Estimates, from a fitted model

# ML-estimated electron work function [eV]
Pr₂Ge₂Pd₂S₉ 5.3
WF₂ 4.7
La0.9Sr2.1Mn2O7 4.3
YRhO₃ 4.8
I₀.₉₅Br₀.₀₅ 4.8
InTe₂ 4.9
Mn₃In₂Ir₃S₁₂ 4.8
CoTe 4.9
La₀.₉₅Nd₀.₀₅B₅.₈₆ [#221] 2.8
Zr0.6SnTi0.4Se3 5.0
LaIn₆ 3.9
SnAs₂Se₆ 5.2
Ba₀.₄₃Cu₀.₅₇TiO₃ [#221] 5.1
CaSn2 4.0
Ba₂Ni₅Ge₆ 3.3
Sc₄GeC₄ 3.3